Surrogate-model predictions

formula  method  remark  work of separation [J/m²]
tetragonal K2UO4(001) covered by cubic ScPdSb(100)  ML-estimated r2SCAN+rVV10  -  0.7
cubic ScAl3(111) covered by rhombohedral PtTe(0001)  ML-estimated r2SCAN+rVV10  -  1.2
hexagonal ZrB2(0001) covered by body-centered tetragonal In(101)  ML-estimated r2SCAN+rVV10  -  3.3
zinc-blende ZnTe(100) covered by tetragonal ThOTe(001)  ML-estimated r2SCAN+rVV10  -  0.5
Cmcm CaPtO3(110) on R-3c Ga2O3(01-12)  ML-estimated r2SCAN+rVV10  -  1.4
Fm-3m Pt(111) on I4/mmm Sr2TiO4(001)  ML-estimated r2SCAN+rVV10  this method failed a lab check: work of separation  1.2
Nb(110) on Ta-ended TaN(10−12) (tungsten carbide structure)  ML-estimated r2SCAN+rVV10  this method has passed no lab check, and failed one on pairs that react  4
Fd-3m LaRu2(100) on Aem2 Bi2TeO5(100)  ML-estimated r2SCAN+rVV10  this method failed a lab check: work of separation  1.6
Pm-3m ScPt3(110) on C2/c BiO2(100)  ML-estimated r2SCAN+rVV10  this method failed a lab check: work of separation  3.1
antifluorite Mg2Si(110) covered by orthorhombic YF3(010)  ML-estimated r2SCAN+rVV10  -  0.9
cubic BaZrO3(100) covered by monoclinic Ni3Sn4(001)  ML-estimated r2SCAN+rVV10  this method failed a lab check: work of separation  0.9
Pd(001) coating on MoC(10−11)  ML-estimated r2SCAN+rVV10  this method has passed no lab check, and failed one on pairs that react  4.3
P4/mmm Sr2Nb5O9(001) on P-42m AgIn5Se8(001)  ML-estimated r2SCAN+rVV10  this method failed a lab check: work of separation  1.1
Pm-3m SmRh(110) on P4/mmm CoPt(001)  ML-estimated r2SCAN+rVV10  -  3.7
Al(111) on TaN(110) (rock salt structure)  ML-estimated r2SCAN+rVV10  this method has passed no lab check, and failed one on pairs that react  3.4
rhombohedral NaLuS2(10-14) covered by monoclinic ZrTe3(001)  ML-estimated r2SCAN+rVV10  this method failed a lab check: work of separation  0.4
B2 VTc(100) covered by cubic NdB6(111)  ML-estimated r2SCAN+rVV10  -  3.7
trigonal SrZn2P2(10-11) covered by tetragonal Ta2Si(101)  ML-estimated r2SCAN+rVV10  this method failed a lab check: work of separation  1.9
I4/mcm V5Si3(100) on R-3m KLuS2(0001)  ML-estimated r2SCAN+rVV10  this method failed a lab check: work of separation  0.5
tetragonal ThOSe(001) covered by orthorhombic PbZrO3(001)  ML-estimated r2SCAN+rVV10  -  0.8
tetragonal SnO(001) covered by zinc-blende AlSb(100)  ML-estimated r2SCAN+rVV10  -  0.4
trigonal Ta2C(10-10) covered by hexagonal Mo2GaC(0001)  ML-estimated r2SCAN+rVV10  -  6
R3m NiS(11-20) on Pm-3m Sc3InN(100)  ML-estimated r2SCAN+rVV10  -  3
hexagonal Mg(0001) covered by hexagonal CuS(0001)  ML-estimated r2SCAN+rVV10  -  2.7
P4/mbm Hf3Ge2(100) on R-3m PdCoO2(0001)  ML-estimated r2SCAN+rVV10  -  5.2
Pnma GeS(001) on Fm-3m Cs2PbCl6(110)  ML-estimated r2SCAN+rVV10  -  0.4
Fm-3m Rh(111) on Fm-3m BaO(100)  ML-estimated r2SCAN+rVV10  this method failed a lab check: work of separation  1.1
cubic La2O3(110) covered by cubic ScPt(110)  ML-estimated r2SCAN+rVV10  this method failed a lab check: work of separation  1.4
tetragonal Nb5Ge3(110) covered by tetragonal Ta5Si3(110)  ML-estimated r2SCAN+rVV10  -  5.9
tetragonal TeO2(100) covered by cubic YP(100)  ML-estimated r2SCAN+rVV10  this method failed a lab check: work of separation  0.9
hexagonal Ti2InN(0001) covered by monoclinic MoO2(010)  ML-estimated r2SCAN+rVV10  -  4.1
Mo(110) coating on Al-ended LiAlO2(101)  ML-estimated r2SCAN+rVV10  this method failed a lab check: a work of adhesion's change between two substrates  2.1